Machine-learning estimates, not calculations

Fm-3m Cu(110) on Ia-3 Y2O3(110); estimated r2SCAN+rVV10 (remark: this method failed a lab check: work of separation); interface separation energy 1.74 J m⁻²
Mg(10-10)/Hf2Si(211) interface; estimated r2SCAN+rVV10; interface separation energy 2.15 J m⁻²
WSi2(110)/Pr2O2Te(101) interface; estimated r2SCAN+rVV10 (remark: this method failed a lab check: work of separation); interface separation energy 1.05 J m⁻²
Co2B(101)/HoTe(100) interface; estimated r2SCAN+rVV10; interface separation energy 2.29 J m⁻²
CuZn(110) in contact with C-ended ζ-Fe2N-structured W2C(110); estimated r2SCAN+rVV10 (remark: this method has passed no lab check, and failed one on pairs that react); work of interfacial separation per unit area 2.65 J m⁻²
Fdd2 Sr3P4(110) on Fd-3m Ge(100); estimated r2SCAN+rVV10; interface separation energy 1.26 J m⁻²
TaN(11-20) [P-6m2]/LaS(100) interface; estimated r2SCAN+rVV10; interface separation energy 2.16 J m⁻²
TiGe2(001)/CuAu(110) interface; estimated r2SCAN+rVV10; interface separation energy 2.4 J m⁻²
Pd3Sn(111)/cubic C(111) interface; estimated r2SCAN+rVV10 (remark: this method failed a lab check: work of separation); interface separation energy 3.77 J m⁻²
Pnma FeB(110) on Im-3m Li(110); estimated r2SCAN+rVV10; interface separation energy 1.96 J m⁻²
FeAl3Si2(001)/Xe(100) interface; estimated r2SCAN+rVV10 (remark: this method failed a lab check: work of separation); interface separation energy 0.19 J m⁻²
I4/mcm Zr2Ni(110) on Pnnm FeAs2(001); estimated r2SCAN+rVV10 (remark: this method failed a lab check: work of separation); interface separation energy 4.26 J m⁻²